{"compound": "HfCo on a Ge(100) substrate", "method": "ML-r2SCAN", "interfacial energy [J m⁻²]": 0.72}
{"compound": "HfRh3 on a CdTe(110) substrate", "method": "ML-r2SCAN", "interfacial energy [J m⁻²]": 0.82}
{"compound": "TiAl2 on an AlN(0001) substrate", "method": "ML-r2SCAN", "interfacial energy [J m⁻²]": 1.96}
{"compound": "PtSn on a GaN(10-10) substrate", "method": "ML-r2SCAN", "interfacial energy [J m⁻²]": 1.69}